Estimated by a model fitted to DFT

ML-estimated r2SCAN+rVV10 gives Im-3m Fe(110) on I4/mmm Ba4As2O(001) (remark: this method failed a lab check: work of separation) a work of separation of 1.37 J/m².
ML-estimated r2SCAN+rVV10 gives Ru(0001)/SnO2-terminated BaSnO₃(001) (cubic perovskite type) (remark: this method failed a lab check: a work of adhesion's change between two substrates) a work of separation of 2.05 J/m².
ML-estimated r2SCAN+rVV10 gives the Cmcm CaAg(010)/F-43m Li₂AgSb(110) interface (remark: this method failed a lab check: work of separation) a work of separation of 1.13 J/m².
ML-estimated r2SCAN+rVV10 predicts that the P4/mbm Hf₃Si₂(100)/Pnnm CuSe₂(010) interface has a work of separation of 3.68 J/m².
ML-estimated r2SCAN+rVV10 gives the P-3m1 Ni₂In₃(10-10)/P4/mmm NbRu(101) interface a work of separation of 3.5 J/m².
ML-estimated r2SCAN+rVV10 predicts that the P3₁21 IrGe₄(10-11)/Im-3m Fe(110) interface has a work of separation of 3.36 J/m².
ML-estimated r2SCAN+rVV10 gives the Fd-3m LuRh₂(111)/Fm-3m Pt(111) interface a work of separation of 4.61 J/m².
ML-estimated r2SCAN+rVV10 gives P-3m1 PtSe2(0001) on Pm-3n Nb3Au(111) a work of separation of 2.57 J/m².
ML-estimated r2SCAN+rVV10 predicts that I4/mcm Mo5Si3(100) on Fm-3m Pt(111) has a work of separation of 4.87 J/m².
ML-estimated r2SCAN+rVV10 predicts that the P6₃/mmc V₂AlC(0001)/Pm-3m TiRe(100) interface has a work of separation of 5.83 J/m².
ML-estimated r2SCAN+rVV10 gives the Fm-3m Ag(110)/Pnma Ni₂Si(001) interface a work of separation of 2.61 J/m².
ML-estimated r2SCAN+rVV10 gives P63/mmc MoTe2(0001) on P63mc AlN(0001)B a work of separation of 0.54 J/m².